Task: estimate the ML-DD-RSH-CAM with spin-orbit coupling result for Zr₇Si in R3m, no. 160.
Answer: predicted VBM–CBM gap 0.67 eV

Q: What does ML-HSE06 give for Mg3Al4Ga2S12 in I-4m2?
A: The predicted VBM–CBM gap is 3.17 eV.

Q: What does ML-HSE06 give for NaMg₄Te₂Sb in P4/mmm, no. 123?
A: The predicted VBM–CBM gap is 0.77 eV.

Q: What does ML-HSE06 give for Li4MgZnO4 in I-42m?
A: The predicted VBM–CBM gap is 5.06 eV.